Estimates for ideal, clean interfaces

- B₂₇-TiB(001)/tetragonal CuAu(001) interface: estimated r²SCAN+rVV10 ideal work of separation (W_sep) 4.1 J/m²
- hexagonal VP(101̄0)/xenotime TbPO₄(110) interface: estimated r²SCAN+rVV10 (remark: this method failed a lab check: work of separation) ideal work of separation (W_sep) 0.6 J/m²
- Fd-3m LiGa(100) on R-3m SrSn2As2(0001): estimated r²SCAN+rVV10 ideal work of separation (W_sep) 0.6 J/m²
- hexagonal LaCu₂(101̄1)/antifluorite Li₂O(111) interface: estimated r²SCAN+rVV10 (remark: this method failed a lab check: work of separation) ideal work of separation (W_sep) 0.7 J/m²
- monoclinic TaAs₂(201̄)/cubic NaF(100) interface: estimated r²SCAN+rVV10 (remark: this method failed a lab check: work of separation) ideal work of separation (W_sep) 0.3 J/m²
- tetragonal CdGeAs₂(110)/β-ThCl₄(101) interface: estimated r²SCAN+rVV10 ideal work of separation (W_sep) 0.3 J/m²
- Pnma Pt2Ge3(100) on Pm-3m KHgF3(110): estimated r²SCAN+rVV10 (remark: this method failed a lab check: work of separation) ideal work of separation (W_sep) 2 J/m²
- Fd-3m LaRu2(110) on Pm-3m CsBr(110): estimated r²SCAN+rVV10 (remark: this method failed a lab check: work of separation) ideal work of separation (W_sep) 0.6 J/m²
- γ′-Cu₃Al(001)/tetragonal CaMoO₄(112) interface: estimated r²SCAN+rVV10 (remark: this method failed a lab check: work of separation) ideal work of separation (W_sep) 0.8 J/m²
- fcc Th(111)/cubic Fe₄N(110) interface: estimated r²SCAN+rVV10 ideal work of separation (W_sep) 3.5 J/m²
- cubic BaMoO₃(111)/cubic SrTl(111) interface: estimated r²SCAN+rVV10 ideal work of separation (W_sep) 2.1 J/m²
- Pmmn RuB2(001) on Fm-3m LiF(100): estimated r²SCAN+rVV10 (remark: this method failed a lab check: work of separation) ideal work of separation (W_sep) 1 J/m²
- tetragonal NbAs(103)/WC-type MoP(0001) interface: estimated r²SCAN+rVV10 ideal work of separation (W_sep) 3.8 J/m²
- Pm-3m MgPd(110) on Fm-3m K2Se(110): estimated r²SCAN+rVV10 (remark: this method failed a lab check: work of separation) ideal work of separation (W_sep) 0.7 J/m²
- cubic V₃Sb(100)/tetragonal InBi(001) interface: estimated r²SCAN+rVV10 ideal work of separation (W_sep) 2.1 J/m²
- Fm-3m Co2MnGe(110) on Pna21 ZnGeN2(010): estimated r²SCAN+rVV10 (remark: this method failed a lab check: work of separation) ideal work of separation (W_sep) 2.3 J/m²